# Properties predicted by machine learning for known or invented materials (not first-principles results)

1. Zr$_2$Ti$_4$Al$_{10}$CrIr$_2$ (P2/m, No. 10), Zr_Ti–Ti_Zr double antisite, charge: 0: ML-DFT-r2SCAN energy to exchange two nearby atoms 0.1 eV